Machine-learning estimates, not calculations

formula	method	work of separation [J/m²]
MoN (112̄0) on top of V₃Si (111)	ML-estimated r2SCAN+rVV10	4.61